Properties predicted by machine learning for known or invented materials (not first-principles results).

At the ML-r²SCAN level, AlCu₂Se₂S (Cc, monoclinic) shows a plasma frequency ω_p of 2.37 eV.
According to ML-r²SCAN, Sr5Mg6Al2Zn8Si8 (R3m) has a plasma frequency ω_p of 2.94 eV.
According to ML-r²SCAN, Ca2ScIr7P3 (Cm) has a plasma frequency ω_p of 2.61 eV.
At the ML-r²SCAN level, NiFeSe₄ (Pmmm, orthorhombic) shows a plasma frequency ω_p of 2.69 eV.
According to ML-r²SCAN, AuMgNbZr (P4mm, tetragonal) has a plasma frequency ω_p of 4.51 eV.
At the ML-r²SCAN level, Os₁₀Ni₅V₁₂ZrHf₂ (P3m1, trigonal) shows a plasma frequency ω_p of 2.18 eV.
According to ML-r²SCAN, BaRhIrB2 (Fm-3m) has a plasma frequency ω_p of 2.78 eV.
At the ML-r²SCAN level, AuSn₅Cu₂La₃ (Immm, orthorhombic) shows a plasma frequency ω_p of 2.80 eV.
At the ML-r²SCAN level, IrCo₄S₈ (C2/m, monoclinic) shows a plasma frequency ω_p of 1.40 eV.
At the ML-r²SCAN level, Cu₂TiSi₂ (I4/mmm, tetragonal) shows a plasma frequency ω_p of 3.35 eV.
At the ML-r²SCAN level, Pd₄NbMg (P6/mmm, hexagonal) shows a plasma frequency ω_p of 4.71 eV.
At the ML-r²SCAN level, La2Si5Zn5 (Pmmm) shows a plasma frequency ω_p of 3.91 eV.
According to ML-r²SCAN, Ru3Sn2B2 (Cmmm) has a plasma frequency ω_p of 4.13 eV.
At the ML-r2SCAN+U level, GaMn₂Sr₃O₉ (P3̄m1, trigonal) shows a plasma frequency ω_p of 1.71 eV.
At the ML-r²SCAN level, Zn₂Ca₈P (P4/mmm, tetragonal) shows a plasma frequency ω_p of 2.35 eV.
According to ML-r²SCAN, Eu2InSbO6 (P-1) has a plasma frequency ω_p of 0.70 eV.
At the ML-r²SCAN level, Co₄Mn₂NbTi (Fddd, orthorhombic) shows a plasma frequency ω_p of 2.94 eV.
At the ML-r²SCAN level, Pd3Bi3Ga2 (C2/m) shows a plasma frequency ω_p of 4.31 eV.
According to ML-r²SCAN, BiSnCo₂MgLa₄P (Amm2, orthorhombic) has a plasma frequency ω_p of 1.36 eV.
At the ML-r²SCAN level, Pt₂IrNi₃ZnAl (Pmm2, orthorhombic) shows a plasma frequency ω_p of 3.86 eV.
According to ML-r²SCAN, Au₃Rh₃PtNiY₄ (Cm, monoclinic) has a plasma frequency ω_p of 3.01 eV.
At the ML-r2SCAN+U level, TiCuO₂ (Cmcm, orthorhombic) shows a plasma frequency ω_p of 3.29 eV.
At the ML-r²SCAN level, Pd₃Pt₁₂Fe (P4/mmm, tetragonal) shows a plasma frequency ω_p of 5.36 eV.
At the ML-r²SCAN level, InCu₄Mg₂Ge₃ (P4̄m2, tetragonal) shows a plasma frequency ω_p of 6.03 eV.
At the ML-r²SCAN level, Re₄Zn₈Tm₆Ho₃Si₃₉ (Pmmm, orthorhombic) shows a plasma frequency ω_p of 2.09 eV.
According to ML-r²SCAN, Ga₃SbRu₂ (Cmcm, orthorhombic) has a plasma frequency ω_p of 3.31 eV.
According to ML-r²SCAN, MgNbV (P6₃/mmc, hexagonal) has a plasma frequency ω_p of 2.86 eV.
According to ML-r²SCAN, Al₂Ir₂PtCrW₂ (P4̄m2, tetragonal) has a plasma frequency ω_p of 3.46 eV.
According to ML-r²SCAN, Sc2Ni12Ge7 (P-6) has a plasma frequency ω_p of 2.37 eV.
At the ML-r²SCAN level, BaAu₅Ag₄ (P4/mmm, tetragonal) shows a plasma frequency ω_p of 5.50 eV.
At the ML-r²SCAN level, Rh₁₈Ru₃Mo₉Ga₆Al₂ (Cm, monoclinic) shows a plasma frequency ω_p of 2.89 eV.
According to ML-r²SCAN, Ga₂Sb (C2/m, monoclinic) has a plasma frequency ω_p of 6.93 eV.